Calculated results with some random noise added

monoclinic HfO2 in P21/c, substitutional Ba on the Hf site paired with C occupying one O site at nearest-neighbour distance; approximate HSE06; energy gain upon Ba_Hf(-2) + C_O(-2) → Ba_Hf–C_O(-4): -1.57 eV
theta-Al2O3 in C2/m, fluorine atom occupying an oxygen site next to fluorine on the oxygen site; approximate HSE06; binding energy of the pair in charge state 0: 1.07 eV